ML estimates

[ML-r2SCAN+rVV10] amorphous Te-Se-As (24 at.% Se and 3 at.% As, balance Te) (remark: a learned potential made the glass): mass density (ρ) = 5.5 g/cm^3
[ML-HSE06] Rb4PtSi2O7 (space group P-1): predicted E_g = 4.0 eV
[ML-r2SCAN+rVV10] La₆Al₂OC (space group Fm3̄m): plasma frequency = 3.3 eV
[ML-r2SCAN] MgTc₂Ru₃ (space group P4/mmm): plasma frequency = 4.8 eV
[ML-r2SCAN+rVV10] bilayer TaPO4 (remark: this method failed a lab check): work of separation = 0.38 J m-2
[ML-r2SCANh] ordered InSb₀.₇₅P₀.₂₅ (space group I4̄2m): ε(0) = 15
[ML-r2SCAN+rVV10 with HSE06 band edges] P6̄m2 NbN(101̄0) deposited on R3̄c Al₂O₃(011̄2) (remark: this method failed a lab check): Schottky barrier Φ_n = 4.6 eV
[ML-r2SCAN on a learned potential's paths] Ta₃Al (space group Pm3̄n), vacancy-mediated Ta self-diffusion, path: the easiest: E_m = 0.7 eV
[ML-HSE06] NiIn2GeO6 (space group P-3c1): high-frequency dielectric constant = 4.2
[ML-r2SCAN+rVV10] amorphous Ge70Y30 oxide (remark: a learned potential made the glass): mass density (ρ) = 4.6 g/cm^3
[ML-r2SCAN] ordered Ba₀.₄Sr₀.₆LiMg (space group P6̄2m): resistivity ρ at 300 K = 58 μΩ cm
[ML-r2SCAN] amorphous Se-Lu-In (16 at.% Lu and 6 at.% In, balance Se) (remark: a learned potential made the glass): dielectric constant κ (static) = 14
[ML-HSEsol] Hg₂₇Te₂₆Cl (space group F4̄3m): ΔE_f = -0.2 eV per atom
[ML-r2SCAN+rVV10] Na₂NiSnO₄ (space group P2/m): shear modulus of elasticity = 73 GPa
[ML-HSE06] Cs₄Ge₂B₂S₅O₈ (space group P1̄): ε(0) = 6.2
[ML-r2SCAN+rVV10] P2₁/m ZrTe₃(001) with a Fm3̄m GeTe(100) overlayer (remark: this method failed a lab check): work of separation = 0.4 J m-2
[ML-r2SCAN on a learned potential's paths] TiSc3 (space group Pm-3m), Sc migration by the interstitial mechanism, path: the easiest: E_m = 0.3 eV
[ML-r2SCAN] Mg₄LaZn₂ (space group Cmmm): ΔE_f = -0.2 eV per atom
[ML-r2SCAN] Rh₂OF₅ (space group C2/m), (100) face, from the bulk band edges: ionisation energy = 7.5 eV
[ML-r2SCAN] Fe₂CoRh (space group P4/mmm), (102) face: work function = 4.8 eV
[ML-r2SCAN] PdSn/GaSb(001) interface: interfacial energy σ = 0.6 J m-2
[ML-r2SCAN+rVV10 with HSE06 band edges] molybdenum disulfide (space group R3m), substitutional Ta impurity at the Mo site (Ta_Mo) (remark: further charges may be stable): E(0/−1) - E_VBM = 0.1 eV
[ML-RPBE] hafnium disilicide (space group Cmmm), (010) face: adsorption energy of CO calculated with the RPBE functional = -1.0 eV
[ML-r2SCAN] Ag₂SrCl₂F₂ (space group Cmce): predicted E_g = 2.2 eV